Approximate values: calculated results with some random noise added.

We consider interstitial Cl diffusion in zinc sulfide (F-43m, #216, zinc-blende, q=-1), for which the approximate r2SCAN migration barrier for 3D diffusion is 0.4 eV.
Checked the approximate r2SCAN with HSE06 band edges hole barrier height for Zr3Cu4Si2 deposited on InGaAs2(110) (remark: this method failed its lab check) and got 0.8 eV.
For phosphorus occupying the antimony site at the boundary between the InAs layer and the underlying GaSb(001) (impurity sheet density 1.33×10¹⁴ cm⁻²), the approximate HSE06 shift in band alignment of InAs with respect to GaSb is about 0.04 eV.
Q: What is the approximate r2SCAN partitioning energy (bulk Si0.5Ge0.5 minus bulk Ge) for As in place of Ge or Si at the interface of Si0.5Ge0.5 on Ge(001) (1.55×10¹⁴ per cm²) (remark: the alloy is an ordered stand-in)? A: -0.33 eV.
Going by approximate r2SCAN, the diffusion activation energy for diffusion of Ru-site Mn via Ru vacancies in ruthenium (P63/mmc, #194, hcp) should be about 5.15 eV.
The approximate r2SCAN value of the impurity-vacancy binding energy (positive for attraction) for diffusion of Rh-site Au via Rh vacancies in rhodium (Fm-3m, #225, fcc) is about 0.26 eV.
In the approximate r2SCAN description of interstitial N in monoclinic HfO2 (P21/c) (remark: N_i can rearrange into a lower defect), the metastable (-1/-2) double acceptor level above the valence band is about 3.73 eV.
Our approximate r2SCAN estimate of the average segregation energy per defect for the S-decorated Mo Σ5(310) grain boundary (one S atom in each of interstitial voids 1 and 3) is -2.29 eV.
With the approximate r2SCAN functional, the (+1/0) donor level above the valence band for a defect pair of the O vacancy and a N-for-O substitution (VO–NO) in bixbyite yttrium oxide works out to 2.34 eV.
Question: For Li in Co at 450 K, what is the free energy of grain boundary segregation in approximate r2SCAN? Answer: about -0.1 eV.
Within the approximate HSE06 approximation, the metastable (+1/0) donor level below the conduction band for a defect pair of interstitial Be and a B-for-Ga substitution (Be_i–B_Ga) in hexagonal gallium nitride takes the value 0.44 eV.
The approximate r2SCAN data give the impurity-vacancy binding energy (positive for attraction) for diffusion of W-site Mn via W vacancies in tungsten (Im-3m, #229, bcc) as 0.14 eV.
For the (0/-1) acceptor level above the valence band of a defect pair of a Zr-for-Sc substitution and a Zr-for-Sc substitution (ZrSc–ZrSc) in cubic scandium oxide (Ia-3, #206), approximate r2SCAN yields about 4.3 eV.
Based on approximate r2SCAN, the (0/-1) acceptor level above the valence band for Al on Si's site next to interstitial Fe in diamond cubic Si (Fd-3m) (remark: at or just beyond a band edge in HSE06) is estimated at about 0.4 eV.
Approximate r2SCAN+rVV10 with HSE06 band edges | F-43m BN(100) on Fm-3m MgSe(100) | conduction band offset (BN relative to MgSe) | -0.58 eV
The approximate r2SCAN result for the dopant segregation energy (interface minus Si bulk) of Al in place of Ge or Si at the interface of Si0.75Ge0.25 on Si(001) (0.84×10¹⁴ per cm²) (remark: the alloy is an ordered stand-in) is about -0.2 eV.
Result for an interfacial Sb_Ge or Sb_Si defect in the Ge/Si(111) heterostructure (impurity sheet density 1.95×10¹⁴ cm⁻²), approximate r2SCAN level, partitioning energy (bulk Ge minus bulk Si): about 0.2 eV.
